All values below are estimates from a machine-learned model of what the named method would give, not calculations or measurements. Some random noise has been added.

If ML-estimated DFT-HSE06 is used for the Cu–As complex (Cu_Si–As_Si) in elemental silicon-I, the resulting complex binding energy (neutral defects, positive = bound) is 1.5 eV.
Going by ML-estimated DFT-HSE06, the binding energy (positive means attraction) for neutral defects for N in an interstitial position paired with H replacing Ge in zinc-blende Si0.5Ge0.5 (atomically ordered alloy) should be about 3.2 eV.
Applied to the complex formed when an extra Cu atom between lattice sites joins a single Be3V defect in Si-I, ML-estimated DFT-HSE06 gives the neutral-interstitial binding energy as 1.96 eV.
Next is Mg on Si's site next to Zn on Ge's site in zinc-blende SiGe (F-43m, an ordered alloy), where ML-estimated DFT-HSE06 puts the binding energy (positive if they attract) (between neutral defects) at 1.17 eV.
Note that the ML-estimated DFT-HSE06 binding energy (neutral pair from neutral constituents, isolated defects minus complex) for the (H_{Ge}–O_{Ge}) defect complex in diamond-cubic Ge (Fd-3m, #227) is about 1.7 eV.
Based on ML-estimated DFT-HSE06, the binding energy E_b (positive if bound) for neutral defects for Au on the Ge site adjacent to interstitial Ag in zinc-blende Si0.5Ge0.5 (an ordered alloy) is estimated at 1.0 eV.
With ML-estimated DFT-HSE06, the binding energy (positive means attraction) for neutral pair from neutral constituents for the (Au_Ge + Ba_Ge) complex in diamond-cubic Ge is about 1.90 eV.
Going by ML-estimated DFT-HSE06, the interstitial-to-cluster binding energy for a vacancy whose nearest neighbours include two Al in α-Ge after capturing interstitial Cr (remark: all defects neutral) should be 2.4 eV.
For the Na_i defect trapped by a vacancy with two Mg on neighbouring lattice sites in Ge (germanium), the ML-estimated DFT-HSE06 interstitial detachment energy (cost of moving the added interstitial far from the cluster, all species neutral) is 1.71 eV.
Checked the ML-estimated DFT-HSE06 capture energy (drop in energy on adding one neutral interstitial to the neutral cluster) for the vacancy-dopant cluster P4V in Si with interstitial W attached and got 1.6 eV.
Note on Na on Ge's site next to interstitial Li in diamond-cubic Ge (Fd-3m): binding energy (positive if they attract) (between neutral defects) with ML-estimated DFT-HSE06 is about 1.6 eV.
Checked the ML-estimated DFT-HSE06 binding energy (positive if they attract) (between neutral defects) for the N<sub>i</sub>–Fe<sub>Ge</sub> complex in α-Ge and got 1.92 eV.
With exchange and correlation described by ML-estimated DFT-HSE06, the binding energy (positive = bound) for neutral defects for the Na<sub>Si</sub>–Y<sub>Si</sub> center in diamond cubic silicon (Fd-3m) is 3.38 eV.
For one Nb atom in an interstitial position added to a vacancy with two Ge on neighbouring lattice sites in diamond cubic Si, the ML-estimated DFT-HSE06 trap binding energy (last interstitial only, all species neutral, positive if trapped) is 2.9 eV.
Result for one Na atom in an interstitial position held at a vacancy with two Al on neighbouring lattice sites in germanium, ML-estimated DFT-HSE06 level, interstitial binding energy (relative to the existing neutral cluster and a distant neutral interstitial, positive if bound): about 1.3 eV.
Result for the (Sn<sub>Ge</sub> + F<sub>Ge</sub>) complex in Ge (germanium), ML-estimated DFT-HSE06 level, binding energy E<sub>b</sub> (positive = bound) for neutral defects: 1.48 eV.
The value we adopt for the ML-estimated DFT-HSE06 attachment energy (one extra neutral interstitial joining a neutral cluster, positive if bound) of interstitial Pt attached to the vacancy-centred AsV cluster in diamond cubic Si is 4.89 eV.
If ML-estimated DFT-HSE06 is used for the vacancy-dopant cluster GaBeV in diamond cubic silicon, the resulting full dissociation energy (cost of separating the cluster into a vacancy and individual dopants, all neutral) is 2.76 eV.
